{"formula": "Rb2NiAuO4", "sg": "Cm", "xc": "ML-r²SCAN+U and PBEsol+U", "static k value": 7.8}
{"formula": "NaSrGaF6", "sg": "P212121", "xc": "ML-DFT-r2SCAN", "static k value": 7.1}
{"formula": "Ba2AgBiO6", "sg": "C2/m", "xc": "ML-DFT-r2SCAN", "static k value": 18.6}
{"formula": "Mg5CdHgPtO9", "sg": "Imma", "xc": "ML-DFT-HSE06", "static k value": 11.8}
{"formula": "Y3MgSb3Te10", "sg": "P1", "xc": "ML-r²SCAN and r²SCAN+rVV10", "static k value": 34.9}
{"formula": "KIr2S3", "sg": "R-3m", "xc": "ML-DFT-r2SCAN", "static k value": 11.7}
{"formula": "CsHf2Sb3O12", "sg": "R-3c", "xc": "ML-DFT-r2SCAN", "static k value": 10.8}
{"formula": "Cu2Ga2Ge4O13", "sg": "P2_1/m", "xc": "ML-r²SCAN and HSE06", "static k value": 7.7}
{"formula": "ErMg2Mo3O8", "sg": "C2/m", "xc": "ML-r²SCAN+U and HSE06", "static k value": 9.9}
{"formula": "KRhGeSeS3", "sg": "R-3", "xc": "ML-r²SCAN and r²SCAN+rVV10", "static k value": 9.6}
{"formula": "ZnSiAs", "sg": "C2", "xc": "ML-HSE06+D3", "static k value": 14.0}
{"formula": "GeBi2Te4", "sg": "R-3m", "xc": "ML-r²SCAN and r²SCAN+rVV10", "static k value": 179}
{"formula": "ScC2", "sg": "P43212", "xc": "ML-r²SCANh", "static k value": 17.9}
{"formula": "LiMnF5", "sg": "Pa-3", "xc": "ML-r²SCAN+U, with HSE06's ε∞", "static k value": 6.6}
{"formula": "Ba2CoO3", "sg": "C2/m", "xc": "ML-DFT-HSE06", "static k value": 21.2}
{"formula": "Bi2ZnPtO6", "sg": "P2_1/c", "xc": "ML-DFT-r2SCAN", "static k value": 34.7}
{"formula": "Mg24Hg9Mo3Au2S38", "sg": "P1", "xc": "ML-DFT-r2SCAN", "static k value": 10.8}
{"formula": "vanadium dioxide", "sg": "P-1", "xc": "ML-r²SCAN+U and HSE06", "static k value": 16.6}
{"formula": "calcium nitride fluoride", "sg": "Fd-3m", "xc": "ML-DFT-r2SCAN", "static k value": 16.8}
{"formula": "YIn7Ga7Bi3Se27", "sg": "P-1", "xc": "ML-r²SCAN and r²SCAN+rVV10", "static k value": 18.2}
{"formula": "lead bromide iodide", "sg": "Pnma", "xc": "ML-r²SCAN and r²SCAN+rVV10", "static k value": 43.9}
{"formula": "YLuSc2Te3Se3", "sg": "P21", "xc": "ML-r²SCAN+rVV10 and PBEsol+U", "static k value": 19.3}
{"formula": "CdInCrS4", "sg": "Imma", "xc": "ML-DFT-r2SCAN", "static k value": 12.1}
{"formula": "Li7HoSb2O9", "sg": "Fmmm", "xc": "ML-DFT-r2SCAN", "static k value": 21.0}
{"formula": "La4Sc2Al2SnSe14", "sg": "P-1", "xc": "ML-DFT-r2SCAN", "static k value": 19.2}
{"formula": "CaFe(SO4)2", "sg": "C2/m", "xc": "ML-PBEsol+U", "static k value": 8.8}
{"formula": "LaMgMnSnO6", "sg": "Pc", "xc": "ML-r²SCAN+U and HSE06", "static k value": 18.6}
{"formula": "BaCd3S4", "sg": "P2/c", "xc": "ML-r²SCAN and r²SCAN+rVV10", "static k value": 17.9}
{"formula": "RbK2LaF6", "sg": "R3", "xc": "ML-DFT-r2SCAN", "static k value": 6.9}
{"formula": "Ba2GaSbO6", "sg": "Fm-3m", "xc": "ML-DFT-r2SCAN", "static k value": 18.8}
{"formula": "Li2MnCdP2S8", "sg": "P-1", "xc": "ML-r²SCAN+U and HSE06", "static k value": 9.3}
{"formula": "calcium zirconate", "sg": "R3c", "xc": "ML-DFT-r2SCAN", "static k value": 22.2}